At the ML-DFT-HSE06 level, Y2Te3 (yttrium(III) telluride) (Pnma) shows an estimated minimum direct band gap of 0.47 eV.
At the ML-DFT-HSE06 level, BaCo12O19 (P63/mmc) shows an estimated minimum direct band gap of 2.93 eV.
At the ML-r2SCAN+U level, W2Mn2Te5 (Cmmm) shows an estimated minimum direct band gap of 0.54 eV.
According to ML-DFT-HSE06, CdNiBr4 (R-3m) has an estimated minimum direct band gap of 3.69 eV.
According to ML-r2SCAN+U, Y2Mn2O5 (C2/m) has an estimated minimum direct band gap of 2.41 eV.
According to ML-DFT-HSE06, NH4CsCd2F6 (Pmn21) has an estimated minimum direct band gap of 5.55 eV.
According to ML-r2SCAN+rVV10, C10H7NO (P-1) has an estimated minimum direct band gap of 2.48 eV.
At the ML-DFT-r2SCAN level, LiSr3NpO6 (C2/c) shows an estimated minimum direct band gap of 1.17 eV.
At the ML-DFT-r2SCAN level, HgCaGeO4 (I-4) shows an estimated minimum direct band gap of 2.32 eV.
According to ML-DFT-r2SCAN, Cs2PbHf2O6 (P21/c) has an estimated minimum direct band gap of 3.62 eV.
At the ML-DFT-r2SCAN level, RbK2YF6 (P1) shows an estimated minimum direct band gap of 6.95 eV.
According to ML-DFT-r2SCAN, AgMgRuF6 (P42nm) has an estimated minimum direct band gap of 0.72 eV.
At the ML-DFT-HSE06 level, Sr3In5P3Se6 (Cm) shows an estimated minimum direct band gap of 1.67 eV.
According to ML-r2SCAN+U+rVV10, Rb2AgFeBr6 (Fm-3m) has an estimated minimum direct band gap of 1.05 eV.
At the ML-r2SCAN+rVV10 level, CsInP2S7 (C2) shows an estimated minimum direct band gap of 2.53 eV.
At the ML-r2SCAN+U level, LiNpGaO5 (C2/c) shows an estimated minimum direct band gap of 2.22 eV.
At the ML-DFT-r2SCAN level, Sr3Zn2O5 (Pmmn) shows an estimated minimum direct band gap of 2.07 eV.
According to ML-DFT-HSE06, Na16Cr8N21 (P1) has an estimated minimum direct band gap of 1.43 eV.
According to ML-DFT-HSE06, MnAgPd2S3O3 (C2/m) has an estimated minimum direct band gap of 0.95 eV.
At the ML-r2SCANh level, YBi2TaO7 (Imma) shows an estimated minimum direct band gap of 3.38 eV.
According to ML-DFT-HSE06, Ag6CrSiO8 (I41/amd) has an estimated minimum direct band gap of 1.20 eV.
At the ML-DFT-r2SCAN level, ScSbO3 (P21/c) shows an estimated minimum direct band gap of 3.42 eV.
According to ML-HSEsol, Fr2BiS4 (P21/c) has an estimated minimum direct band gap of 2.46 eV.
According to ML-r2SCAN+U, Cs3KLi2Fe2Br10F2 (Cm) has an estimated minimum direct band gap of 1.88 eV.
According to ML-r2SCAN+rVV10, Rb3In2P3 (P21/m) has an estimated minimum direct band gap of 1.42 eV.
At the ML-DFT-r2SCAN level, Sm3WO6Cl3 (P63/m) (remark: 4f levels left out) shows an estimated minimum direct band gap of 3.57 eV.
According to ML-r2SCAN+rVV10, Cs3Y2PuSe6 (C2/m) has an estimated minimum direct band gap of 0.95 eV.
According to ML-r2SCAN+rVV10, CaCdIn4Se4Te4 (F-43m) has an estimated minimum direct band gap of 0.75 eV.
At the ML-DFT-HSE06 level, Sc6MnGe2S14 (P-1) shows an estimated minimum direct band gap of 2.33 eV.
At the ML-DFT-HSE06 level, LiBS2O6 (C2) shows an estimated minimum direct band gap of 6.11 eV.
According to ML-DFT-r2SCAN, RhGeSe (P21) has an estimated minimum direct band gap of 0.66 eV.
At the ML-DFT-HSE06 level, Rb2ZnSiTe4 (Pnma) shows an estimated minimum direct band gap of 2.07 eV.